Estimates, from a fitted model

Columns: ML-estimated melting point [kelvin]; ML-estimated Young modulus [GPa]
P3Os: 1858 310
YRb6B2Br12Cl3: 678 14
Sn9Ru8Gd26: 1429 79
CoH2: 869 170
LaPb2: 1351 59
Cs3P2Cl9: 733 17
ReBr4N: 474 17
TeIrSn: 1609 180